Estimates from a network trained on simulations for materials that may not exist (not simulated directly).

Formula; Space group; Case; Theory; Remark; Result
Tl2In4Te9; P4/m; (211) surface; ML-DFT (r2SCAN); -; ionization potential 5.3 eV
La6Sc2Al3Sn2Pt18; P1; -; ML-DFT (r2SCAN); -; shear modulus 42 GPa
Hf2Zr11C12; P-1; -; ML-DFT (r2SCAN); -; formation energy -1.0 eV/atom
CaMn2As4P2O18; P-31m; -; ML-r²SCAN, quasi-harmonic to first order; -; mean linear thermal expansion at 300 K by r2SCAN 6 10⁻⁶/K
Li6In3Bi2Sb3O20; C2; -; ML-DFT (r2SCAN); -; electronic permittivity by r2SCAN 4.1
Sr2(SH)3Cl; P21/m; (001) surface, from the bulk band edges; ML-r²SCAN+rVV10; -; ionization potential 5.9 eV
PdP3O9; P-1; -; ML-DFT (r2SCAN); -; formation energy -1.9 eV/atom
a-SiO2/(Te,Mg)Ox/a-HfO2 (Te:Mg = 75:25 in the interlayer); -; -; ML-DFT (r2SCAN); "a learned potential made the glass; this method failed a lab check; the HfO2 is largely crystalline"; threshold shift -0.73 V
In0.0625Al0.8125Ga0.125As/Hg0.0625Zn0.9375Te on GaSb(001); -; -; ML-HSE06 + spin-orbit coupling; this method failed a lab check; electron barrier from the first layer into the second 0.6 eV
CuCrO; C2/m; -; ML-DFT (r2SCAN); -; predicted band gap 0.0 eV
Li3Ga3SiTe4Se4; P2; -; ML-r²SCAN+rVV10; -; predicted band gap 2.0 eV
cubic ScPt3(110)/cubic BeS(110) interface; -; -; ML-r²SCAN+rVV10 with HSE06 band edges; this method failed a lab check; electron barrier 1.9 eV
Mn2MgCl6; P-3; -; ML-r²SCAN+rVV10; -; formation energy -1.8 eV/atom
amorphous Sb13Si7Te59Ge21; -; -; ML-r²SCAN+D3; a learned potential made the glass; formation energy 0.0 eV/atom
AlSe2; P-1; -; ML-r²SCAN+rVV10; -; shear modulus 13 GPa
V2O3(SO4)2; P21/c; interstitial S, in the growth that favours it most; ML-r²SCAN with HSE06 band edges; further charges may be stable; formation energy with Fermi level in mid gap 1.3 eV